Surrogate-model predictions

Crystal & Space group & Case & Method & Remark & Result \\
\hline
Mg$_{3}$As$_{4}$ & Fdd2 & Mo$_{As}$ defect & ML-hybrid DFT (HSE06) & further charges may be stable & transition level below conduction band (0/-1) 0.32 eV \\
Hf$_{3}$Zr$_{4}$Sc$_{4}$MoRh$_{4}$ & P4mm & - & ML-DFT (r2SCAN) & - & interband ε2 (5 eV) 10.4 \\